| Formula | Space group | Case | Functional | Remark | Result |
|---|---|---|---|---|---|
| NdOCl | P4/nmm | Hf on Nd's site, in the growth that favours it most | ML-r2SCAN with HSE06 band edges | further charges may be stable | E_form (E_F at midgap) -0.56 eV |
| BaLaAgTe3 | P21/m | vanadium incorporated on the Ba sublattice | ML-DD-RSH-CAM | further charges may be stable | (+/0) donor level above the valence band 0.13 eV |
| melt-quenched amorphous (ZrO2)0.853(Al2O3)0.053(TiO2)0.074(HfO2)0.021 | - | - | ML-r²SCAN | a learned potential made the glass | static relative permittivity ε_r 22.6 |
| PbSn2As2 | P-1 | - | ML-r²SCAN | - | E_form -0.05 eV per atom |
| crystalline Al3W gate on amorphous ZrO2 | - | - | ML-r²SCAN | a learned potential made the glass | W_sep (unrelaxed) 2.26 J m-2 |
| Hf2Pt3In2 | I4/mmm | - | ML-r²SCAN | - | Drude plasma energy ħΩ_p 3.92 eV |
| Mg3Si3SbAs3N2 | I212121 | temp. 300 K | ML-r2SCAN+rVV10 | - | monoisotopic lattice thermal conductivity 10.1 W m-1 K-1 |
| melt-quenched amorphous (TiO2)0.47(HfO2)0.38(SiO2)0.15 | - | - | ML-r²SCAN | a learned potential made the glass | static relative permittivity ε_r 18.7 |
| a-Al23.8Sr16.3Zn4O55.9 | - | - | ML-r2SCAN+rVV10 | a learned potential made the glass | tensile modulus 82 GPa |
| V2O5 | C2/m | point defect Va_{O} | an ML model of the study of a defect (r2SCAN, against HSE06's band edges) | further charges may be stable | defect formation energy at mid-gap under the most favorable growth conditions -0.85 eV |
| TaN(110)/1L antimonene junction | - | - | ML-r2SCAN+rVV10 | - | W_ad (unrelaxed) 2.48 J m-2 |
| LaCo9Ge4 | I4/mcm | - | ML-r²SCAN | - | Drude plasma energy ħΩ_p 2.30 eV |
| TiNbVO6 | C2/m | - | ML-HSE06 | - | predicted band gap E_g 2.50 eV |
| CuNi3Sb12Pt8 | Amm2 | - | ML-r2SCAN+rVV10 | - | E_form -0.37 eV per atom |
| amorphous Ni66Te28Ge6 oxide | - | - | ML-r²SCAN | a learned potential made the glass | static relative permittivity ε_r 13.8 |
| Cs2Ba3Mo3Re2O20 | C2 | - | ML-HSE06 | - | high-frequency dielectric constant ε_∞ 2.97 |